# Neural-network predictions for materials that may not exist (not calculations)

Within ML-HSE06 with spin-orbit coupling where it matters, averaged at 300 K, over all directions, triclinic BaBe4Te3SeS [P-1, triclinic] is found to have an avg. m_h* at the HSE06 level of 0.51 m_0.
Within ML-r²SCAN+rVV10, tetragonal HoMnO4 [I4_1/amd, tetragonal] is found to have a hole mass of 4.4 m_0.
Within ML-r²SCAN+rVV10, Ge2Sb2F9 [I4/m] is found to have a hole mass of 3.2 m_0.
tetragonal CsKS [P4/nmm, tetragonal] was studied in ML-r²SCAN+rVV10, where its hole mass equals 2.62 m_0.
monoclinic Rb3YF7 [Cm, monoclinic] was studied in ML-r2SCAN, where its hole mass equals 14.3 m_0.
monoclinic LiDy3Ge2O8F2 [C2/c, monoclinic] was studied in ML-r2SCAN, where its hole mass equals 5.2 m_0.
Cs7NaGd8F32 [P1] was studied in ML-r2SCAN, where its hole mass equals 44 m_0.
Within ML-r²SCAN+rVV10, orthorhombic MgSbSe2 [Pnma, orthorhombic] is found to have a hole mass of 0.97 m_0.
Within ML-r²SCAN+rVV10, tetragonal AlTlGa2PdBr12 [P4/mmm, tetragonal] is found to have a hole mass of 3.6 m_0.
monoclinic Li3GeF6 [P2_1/c, monoclinic] was studied in ML-r2SCAN, where its hole mass equals 10.2 m_0.
Within ML-r²SCAN+U, monoclinic SnPd2F8 [C2/m, monoclinic] is found to have a hole mass of 7.5 m_0.
Within ML-r2SCAN, hexagonal Y12Mn3CdIn4S28 [P6_3, hexagonal] is found to have a hole mass of 8.0 m_0.
Within ML-r²SCAN+rVV10, BaNbSbS6 [P312] is found to have a hole mass of 1.61 m_0.
Within ML-r²SCAN+U, Na4Ca3MgAg4At4O24 [C2/c] is found to have a hole mass of 8.1 m_0.
orthorhombic SrPb4S5 [Immm, orthorhombic] was studied in ML-r²SCAN+rVV10, where its hole mass equals 0.252 m_0.
Within ML-r2SCAN, cubic Ra6ZrO8 [Fm-3m, cubic] is found to have a hole mass of 1.38 m_0.
triclinic Ra2InAlSe5 [P-1, triclinic] was studied in ML-r²SCAN+rVV10, where its hole mass equals 1.89 m_0.
Within ML-r2SCAN, monoclinic Co4Si3Hg2As6Se15S8 [C2/c, monoclinic] is found to have a hole mass of 4.2 m_0.
Within ML-HSE06 + spin-orbit coupling, rhombohedral Na7Cr8Se16 [R-3m, rhombohedral] is found to have a hole mass of 1.73 m_0.
rhombohedral In8TeS7 [R3m, rhombohedral] was studied in ML-r²SCAN+rVV10, where its hole mass equals 0.63 m_0.
Within ML-r²SCAN+rVV10, triclinic Rb3UCu3Pd5Se19 [P-1, triclinic] is found to have a hole mass of 3.8 m_0.
tetragonal Cu4Be10AuGa5S20 [I-4, tetragonal] was studied in ML-r2SCAN, where its hole mass equals 2.04 m_0.
Within ML-r2SCAN, trigonal ScAl2InAg2O7 [P-3m1, trigonal] is found to have a hole mass of 2.56 m_0.
rhombohedral Y4Sc3InO12 [R3, rhombohedral] was studied in ML-r2SCAN, where its hole mass equals 4.7 m_0.
rhombohedral Cr11O15Cl3 [R-3, rhombohedral] was studied in ML-r²SCAN+U, where its hole mass equals 12.2 m_0.
Within ML-r²SCAN+rVV10, orthorhombic CeZr6O14 [Cccm, orthorhombic] is found to have a hole mass of 2.33 m_0.
triclinic Rb3TaSe4 [P-1, triclinic] was studied in ML-r2SCAN, where its hole mass equals 3.9 m_0.
tetragonal Sb3O6(AsO4) [P-4m2, tetragonal] was studied in ML-r²SCAN+rVV10, where its hole mass equals 5.4 m_0.
monoclinic ScAl7N8 [Pm, monoclinic] was studied in ML-r2SCAN, where its hole mass equals 2.60 m_0.
orthorhombic La2GdScSe6 [Pnma, orthorhombic] was studied in ML-r2SCAN, where its hole mass equals 0.58 m_0.
Within ML-r²SCAN+rVV10, orthorhombic CaThNH5 [Pbca, orthorhombic] is found to have a hole mass of 1.21 m_0.
Within ML-r2SCAN, tetragonal Nd3SmGe2S10 [I-4, tetragonal] is found to have a hole mass of 1.26 m_0.